Formula & Space group & System & Method & Remark & Result \\
\hline
Mn10Ga2TeSe & P3m1, no. 156 & - & ML-DFT-r2SCAN & - & phonon-limited resistivity at 300 K 114 μΩ cm \\
TaFeIr & Imma & - & ML-DFT-r2SCAN & - & shear modulus 117 GPa \\
Sc3IO & Cmcm & (001) surface & ML-DFT-r2SCAN & - & work function 3.19 eV \\
Ti2B3 & Cmcm & (151) surface & ML-DFT-r2SCAN & - & work function 3.99 eV \\
Y7Hg2Te2(100) & Imm2, no. 44 & - & ML-DFT-r2SCAN & - & surface energy 0.91 J/m² \\
Zr5Pb3/AlGaSb2 (110) contact & - & - & ML-r²SCAN with HSE06 band edges & this method failed a lab check & electron barrier 0.35 eV \\
zirconium diiodide & P2_1/m, no. 11 & I-site Se (SeI) & ML-DFT-HSE06 & further charges may be stable & transition level above valence band (0/-1) 0.52 eV \\
omega-titanium & - & dilute Mn solute & ML-DFT-r2SCAN & - & heat of solution from its element 0.16 eV \\
amorphous Al2O3/NiTa interface, with 7 O/nm² at the interface & - & - & ML-DFT-r2SCAN & a learned potential made the glass; this method failed a lab check & effective work function 4.49 eV \\
CsAgTe(10-11) & R-3, no. 148 & - & ML-DFT-r2SCAN & - & surface energy 0.18 J/m² \\
Mg3HgSe4 & Pmn2_1, no. 31 & Mg-site Eu (EuMg) & ML-r²SCAN with HSE06 band edges & further charges may be stable & transition level above valence band (+1/0) 0.94 eV \\
BiAlO3/La0.5Y0.5AlO3 heterostructure, (001) orientation, at the in-plane lattice constant of Na0.5Ag0.5SbO3 & - & - & an ML model of a dielectric-dependent hybrid+SOC & this method failed a lab check & electron barrier from the first layer into the second 3.02 eV \\